Machine-learning estimates, not calculations

ML-estimated r2SCAN+rVV10 predicts that the NbSe<sub>2</sub>(0001) [P6<sub>3</sub>/mmc]/Rb<sub>2</sub>SnCl<sub>6</sub>(100) [Fm-3m] interface (remark: this method failed a lab check: work of separation) has a work of separation of 0.18 J/m².
ML-estimated r2SCAN+rVV10 gives the RbErO<sub>2</sub>(10-14) [R-3m]/NaHoS<sub>2</sub>(0001) [R-3m] interface a work of separation of 0.72 J/m².
ML-estimated r2SCAN+rVV10 predicts that the ZrW<sub>2</sub>(111) [Fd-3m]/La<sub>2</sub>Pd<sub>2</sub>O<sub>5</sub>(110) [P4<sub>2</sub>/m] interface (remark: this method failed a lab check: work of separation) has a work of separation of 4.18 J/m².
ML-estimated r2SCAN+rVV10 gives the ScAl<sub>3</sub>(111) [Pm-3m]/TaN(10-10) [P-6m2] interface a work of separation of 2.1 J/m².